Machine-learning estimates, not calculations

InGaZnO4 [P2/m], Mg_In-F_i pair, an ordered alloy / ML-estimated HSE06 / pair binding energy (Mg_In(-1) + F_i(0) → Mg_In–F_i(-1)) 0.47 eV
zinc-blende GaAs, Ga_As-Mg_Ga complex / ML-estimated HSE06 / binding energy of the complex formed via Ga_As(+1) + Mg_Ga(-1) → Ga_As–Mg_Ga(0) 0.71 eV
wurtzite AlN, Ni on Al's site next to interstitial Ni / ML-estimated HSE06 / fixed-charge binding energy for Ni_Al(-2) + Ni_i(0) → Ni_Al–Ni_i(-2) 0.82 eV
bixbyite In2O3, nearest-neighbor pair of interstitial Ni and Ga at an O site / ML-HSE06 / binding energy of the neutral pair 1.5 eV
α-Al2O3, C at an O site paired with a F atom at an interstitial site / ML-HSE06 / Fermi-level-dependent binding energy at mid-gap 0.93 eV
polar orthorhombic HfO2, complex of one C atom in place of a host Hf atom and As at a site normally held by Hf at nearest-neighbour separation / ML-HSE06 / binding energy with pair and constituents neutral 1.01 eV
CuAu-I ordered InGaAs2 [P-4m2], nearest-neighbor pair of substitutional Re on the In sublattice and substitutional C on the Ga sublattice, an ordered alloy / ML-predicted HSE06 / defect-pair binding energy for C_Ga(+1) + Re_In(0) → C_Ga–Re_In(+1) 0.04 eV
beta-Si3N4 [P63/m], nearest-neighbor pair of an yttrium atom occupying a silicon site and titanium on the silicon site / ML-HSE06 / binding energy of the neutral pair 0.25 eV
wurtzite GaN, N_i interstitial beside Hf substituting for Ga / ML-estimated HSE06 / charge-conserving binding energy for Hf_Ga(+1) + N_i(-1) → Hf_Ga–N_i(0) 1.47 eV
HfSiO4 [I41/amd], nearest-neighbor pair of a Cu interstitial and F replacing an O atom / surrogate HSE06 / Fermi-level-dependent binding energy at the valence band's top -1.24 eV
α-quartz SiO2, complex of Sc in place of one Si atom and a Zr_Si substitution / ML-HSE06 / binding energy (positive if they attract) (Sc_Si(+1) + Zr_Si(0) → Sc_Si–Zr_Si(+1)) 0.67 eV
monoclinic ZrO2, As substituting for O paired with a Mo_Zr substitution / ML-estimated HSE06 / neutral binding energy 1.87 eV